According to ML-r2SCAN and r2SCAN+rVV10, AuBiP2S6 (R3, No. 146) has an ε(0) of 17.6. According to ML-r2SCAN, amorphous Sb82Mg18 oxynitride with 21% N (remark: a learned potential made the glass) has a form. energy of -1.55 eV atom⁻¹. According to ML-r2SCAN+rVV10, amorphous Zn56Al38In6 oxide (remark: a learned potential made the glass) has a mass density of 4.58 g/cm3. At the ML-r2SCAN+rVV10 with HSE06 band edges level, a native K interstitial in BiKSe3 (R-3, No. 148) (defect formation energy minimized over growth conditions) (remark: further charges may be stable) shows a formation energy for E_F in the middle of the band gap of 0.75 eV. According to ML-r2SCAN, amorphous (SiO2)0.75(MgO)0.14(TiO2)0.11 (remark: a learned potential made the glass) has a predicted energy gap including band tails of 3.17 eV. According to ML-r2SCAN+U, MnMg3O4 (Cmmm, No. 65) has a CBM effective mass of 0.35 m₀. At the ML-HSE06 level, Ag3CuAs3Se8 (R-3, No. 148) shows a predicted band-gap energy of 0.00 eV. At the ML-r2SCAN level, amorphous Al60As33Ti7 oxide (remark: a learned potential made the glass) shows a form. energy of -2.74 eV atom⁻¹.